Surrogate-model predictions

| formula | symmetry | case | theory | result |
|---|---|---|---|---|
| monoclinic HfO2 | - | Hf-on-O substitution as a nearest neighbour of one Ba atom in place of a host Hf atom | ML-HSE06 | neutral binding energy 6.77 eV |
| 4H-SiC | P63mc | substitutional scandium on the silicon sublattice next to a nitrogen atom at an interstitial site | ML-HSE06 | Fermi-level-dependent binding energy at the conduction band's bottom 0.16 eV |